These calculated values have been blurred a little, so none is exact

approximate DFT-HSE06 predicts that sulfur at the oxygen position adjacent to yttrium at the hafnium position in baddeleyite-type HfO2 (remark: S_O–Y_Hf(+7) may not be converged; S_O(+8) may not be converged; the host may rearrange around Y_Hf(+1); a level of S_O–Y_Hf may be missing) has a binding energy of the complex (positive = bound) for Fermi level at the host's own trapped hole's level of 1.17 eV. approximate DFT-HSE06 predicts that chlorine at the carbon position adjacent to a nitrogen interstitial in 4H-SiC (space group #186) (remark: Cl_C–N_i(+2) is lower with its parts further apart; N_i can rearrange into a lower defect) has a binding energy of the complex (positive = bound) for (Cl_C-N_i)^{••} from Cl_C^{••} + N_i^{×} of 0.93 eV. approximate DFT-HSE06 predicts that aluminum at the lanthanum position adjacent to hafnium at the lanthanum position in hexagonal La2O3 (space group #164) (remark: the host may rearrange around Al_La–Hf_La(+2)) has a binding energy of the complex (positive = bound) for (Al_La-Hf_La)^{••} from Al_La^{•} + Hf_La^{•} of 0.06 eV.